Machine-learning estimates, not calculations

| Crystal | Functional | Remark | Work per unit area to separate the interface into two free surfaces [J/m^2] |
|---|---|---|---|
| Ti3B4 (001) [Immm] covered by Cu3Ge (001) [Pmmn] | ML-predicted r²SCAN+rVV10 | - | 3.22 |
| AlF3 (01-12) [R-3c] covered by CoAl (110) [Pm-3m] | ML-predicted r²SCAN+rVV10 | this method failed a lab check: work of separation | 0.46 |
| Nb3Au (100) [Pm-3n] covered by NbGe2 (10-10) [P6222] | ML-predicted r²SCAN+rVV10 | - | 4.23 |
| Er (10-11) [P63/mmc] covered by MgAu (110) [Pm-3m] | ML-predicted r²SCAN+rVV10 | - | 2.34 |
| CaCl2 (100) [Pnnm] covered by FeB (110) [Pnma] | ML-predicted r²SCAN+rVV10 | this method failed a lab check: work of separation | 0.54 |
| MoTe2 (001) [P21/m] covered by ZrNi3 (10-10) [P63/mmc] | ML-predicted r²SCAN+rVV10 | - | 1.58 |
| V2GaC (0001) [P63/mmc] covered by Pd2B (101) [Pnnm] | ML-predicted r²SCAN+rVV10 | - | 4.74 |
| ZnAl2Se4 (100) [I-4] covered by ZrSi (010) [Cmcm] | ML-predicted r²SCAN+rVV10 | this method failed a lab check: work of separation | 0.63 |
| F-43m LiZnP(110) on Pnma Sr3GeO(100) | ML-predicted r²SCAN+rVV10 | - | 0.95 |
| AgGaTe2 (110) [I-42d] covered by TiSi (110) [Pnma] | ML-predicted r²SCAN+rVV10 | this method failed a lab check: work of separation | 1.1 |
| Li3N (10-10) [P6/mmm] covered by KCl (110) [Fm-3m] | ML-predicted r²SCAN+rVV10 | - | 0.35 |
| RuAs2 (010) [Pnnm] covered by In (101) [I4/mmm] | ML-predicted r²SCAN+rVV10 | this method failed a lab check: work of separation | 1.36 |
| Na2S (111) [Fm-3m] covered by CaF2 (111) [Fm-3m] | ML-predicted r²SCAN+rVV10 | - | 0.32 |
| GdScO3 (110) [Pnma] covered by Fe2O3 (01-12) [R-3c] | ML-predicted r²SCAN+rVV10 | - | 2.09 |
| SrNb2O6 (010) [P21/c] covered by HfGe2 (010) [Cmcm] | ML-predicted r²SCAN+rVV10 | this method failed a lab check: work of separation | 1.61 |
| P6/mmm CoSn(10-10) on P63/mmc Ti3SiC2(0001) | ML-predicted r²SCAN+rVV10 | - | 4.28 |